Surrogate-model predictions

When Li(100) on top of CoB(001) is calculated with estimated r2SCAN+rVV10, the work of separation (WoS) is 2.7 J/m^2.
We ran estimated r2SCAN+rVV10 on BaZrO₃(100) on top of PbSe(100) and found that its work of separation (WoS) is 1.1 J/m^2.